Output of a DFT surrogate for possibly hypothetical materials

Q: What does ML-r²SCAN+rVV10 give for a film of P-3m1 CaMg2As2 (10-11) on P213 PdGa (100) (remark: this method failed a lab check)?
A: The work of separation is 1.3 J/m².

Q: What does ML-r²SCAN+rVV10 give for a film of C2/m Ni3Sn4 (001) on Cmcm CrB (010) (remark: this method failed a lab check)?
A: The work of separation is 3.5 J/m².

Task: estimate the ML-r²SCAN+rVV10 result for a film of P63mc CdS (11-20) on Pnma SrY2O4 (001) (remark: this method failed a lab check).
Answer: work of separation 0.8 J/m²

Task: estimate the ML-r²SCAN+rVV10 result for a film of Fm-3m Rb2O (111) on I4/mcm SrS2 (112), lattice match 3 (remark: this method failed a lab check).
Answer: work of separation 0.6 J/m²

Q: What does ML-r²SCAN+rVV10 give for a film of P-3m1 MgCl2 (0001) on P21/c La2SiO5 (100), lattice match 3 (remark: this method failed a lab check)?
A: The work of separation is 0.3 J/m².

Q: What does ML-r²SCAN+rVV10 give for P4/nmm SnO(001) on P4mm PbTiO3(210) (remark: this method failed a lab check)?
A: The work of separation is 0.6 J/m².

Task: estimate the ML-r²SCAN+rVV10 result for a film of P21/m Nb2Se3 (10-1) on Fm-3m LiF (100) (remark: this method failed a lab check).
Answer: work of separation 0.2 J/m²

Task: estimate the ML-r²SCAN+rVV10 result for a film of P-3m1 La2O2Se (01-11) on R-3m RbLaO2 (10-14) (remark: this method failed a lab check).
Answer: work of separation 0.7 J/m²

Q: What does ML-r²SCAN+rVV10 give for a film of Pca21 ZrO2 (110) on Pna21 CdP2 (100), lattice match 2 (remark: this method failed a lab check)?
A: The work of separation is 0.9 J/m².

Q: What does ML-r²SCAN+rVV10 give for a film of Pnnm CuSe2 (101) on P63/mmc AgCoO2 (10-10) (remark: this method failed a lab check)?
A: The work of separation is 0.7 J/m².

Task: estimate the ML-r²SCAN+rVV10 result for a film of R-3m Ba3V2O8 (0001) on I-42d CuInS2 (101) (remark: this method failed a lab check).
Answer: work of separation 0.4 J/m²

Task: estimate the ML-r²SCAN+rVV10 result for a film of Pbca HfO2 (001) on Fd-3m ZnAl2S4 (100) (remark: this method failed a lab check).
Answer: work of separation 1.4 J/m²